Machine-learning estimates, not calculations

Sn2S3 (001) (Pnma) covered by MgPd (111) (Pm-3m); ML-r2SCAN+rVV10 (remark: this method failed a lab check: work of separation); ideal work of separation (W_sep): 1.45 J m⁻²
P6/mmm ZrB2(10-11) on Cmcm SrSn(010); ML-r2SCAN+rVV10; ideal work of separation (W_sep): 1.65 J m⁻²
Ge4As2Te7 (0001) (R-3m) covered by V6Si5 (011) (Ibam); ML-r2SCAN+rVV10 (remark: this method failed a lab check: work of separation); ideal work of separation (W_sep): 1.35 J m⁻²
W (100) (Pm-3n) covered by ScAs (100) (Fm-3m); ML-r2SCAN+rVV10; ideal work of separation (W_sep): 2.87 J m⁻²
ThN (111) (Fm-3m) covered by ZrMo2 (100) (Fd-3m); ML-r2SCAN+rVV10; ideal work of separation (W_sep): 3.24 J m⁻²
P4/mmm FePt(101) on Pm-3m PaIr3(110); ML-r2SCAN+rVV10; ideal work of separation (W_sep): 3.95 J m⁻²
CaTiO3 (010) (Pnma) covered by MnAl (001) (P4/mmm); ML-r2SCAN+rVV10 (remark: this method failed a lab check: work of separation); ideal work of separation (W_sep): 2.43 J m⁻²
Pnma MoO3(100) on Fd-3m MgIn2S4(100); ML-r2SCAN+rVV10; ideal work of separation (W_sep): 0.17 J m⁻²